crystal  space group  system  theory  remark  result
tetragonal Ga4TiPt3La2  P-4m2  -  ML-DFT-r2SCAN  -  Drude plasma energy ħΩ_p 3.32 eV
hexagonal ThK2Cl6(10-11)  P-62m  -  ML-r²SCAN+D4  -  surface formation energy 0.25 J m-2
monoclinic NiSr2TeO6  P21/m  -  ML-r²SCAN+U  -  ΔEf -2.20 eV/atom
tetragonal HfBeN2  I41/amd  substitutional carbon impurity at the nitrogen site  an ML model of the study of a defect (r²SCAN, against HSE06's band edges)  further charges may be stable  E_f(defect) at EF = (EV + EC)/2 for the most favorable chemical potentials 1.73 eV
Ta2TiV2S10  I4/mmm  -  ML-r²SCAN+rVV10  -  ΔEf -1.17 eV/atom
hexagonal ZrNi3 (0001)/hexagonal Ti2AlN (0001) interface, fit 2  -  -  ML-r²SCAN+rVV10  this method failed a lab check  work per unit area to separate the interface into two free surfaces 5.03 J m-2
CoS  P63/mmc  -  ML-r²SCAN, quasi-harmonic to first order  -  average linear CTE at 300 K (r2SCAN) 14.4 ×10⁻⁶ K⁻¹
Sb  R-3m  dilute Pt solute  ML-r²SCAN+rVV10  -  E_sol relative to the pure solute element 0.11 eV
Al in Ta at 550 K  -  -  ML-DFT-r2SCAN  -  free energy of grain boundary segregation -0.62 eV
amorphous Si-O (20 at.% O, balance Si, ρ = 2.203 g/cm³)  -  -  ML-r²SCAN+rVV10  a learned potential made the glass  formation energy E_f -0.51 eV/atom
rhombohedral Be4ZnPoTe4  R3m  zinc diffusing interstitially, ion charge: 1, path: the easiest  ML-HSE06 on a learned potential's paths  -  diffusion barrier 0.30 eV
triclinic NiCu4Si2S7  P1  copper antisite on the sulfur site  ML-DFT-HSE06  further charges may be stable  (0/1+) CTL above the VBM 0.63 eV
Ca3Ru on amorphous Al2O3  -  -  ML-DFT-r2SCAN  a learned potential made the glass; this method failed a lab check  Φm,eff 3.28 eV
trigonal YTiTaO6 (yttrium titanium tantalate)  P312  -  ML-DFT-r2SCAN  -  shear modulus of elasticity 78 GPa
monoclinic Pd2ZnMg5O10  C2/m  neutral vacancy on the oxygen sublattice, in the oxygen-rich limit  ML-DFT-r2SCAN  -  formation enthalpy 2.67 eV
monoclinic WPbSe4  P21/c  -  ML-DFT-r2SCAN  -  electronic dielectric constant 9.9
tetragonal Hf2Y2O5S2(001)  I4/mmm  -  ML-DFT-r2SCAN  -  surface formation energy 0.48 J m-2
Ni2InO4  Fd-3m  neutral O vacancy, O-rich  ML-DFT-r2SCAN  -  formation enthalpy 2.28 eV
tetragonal Co8YLaB2  P4/mmm  -  ML-DFT-r2SCAN  -  ΔEf -0.10 eV/atom
HfZrMn2  R-3m  (10-14) surface  ML-DFT-r2SCAN  -  H adsorption energy (r2SCAN) -0.99 eV
amorphous Ti0.69Si0.31Ox  -  -  ML-r²SCAN+rVV10  a learned potential made the glass  mass density (ρ) 3.26 g/cm^3
Y4Ti4Pb2S7  I4/m  -  ML-r²SCAN+rVV10  -  bulk modulus 88 GPa
cubic Al7Li(110)  Fm-3m  -  ML-DFT-r2SCAN  -  C adsorption energy (r2SCAN) 2.80 eV
rhombohedral Y2Na9Sb3Te9S3  R-3  -  ML-r²SCAN+rVV10  -  valence-band hole effective mass 0.99 mₑ